Machine-learning estimates, not calculations

With estimated DFT-r2SCAN, we obtain for Ag migration by the interstitial mechanism in MgO [Fm-3m] (rock-salt, charge 0) a migration barrier of 0.39 eV. With surrogate DFT-r2SCAN, we obtain for N migration by the interstitial mechanism in HfO2 [P21/c] (monoclinic, charge +3) a migration barrier of 1.84 eV. Calculations on Cr_i diffusion in 3C-silicon carbide (q = +2) with surrogate DFT-r2SCAN yield a migration barrier of 2.82 eV. Calculations on Bi migration by the interstitial mechanism in Al2O3 [C2/m] (θ-phase, charge +3) with ML-estimated DFT-r2SCAN yield a migration barrier of 1.54 eV.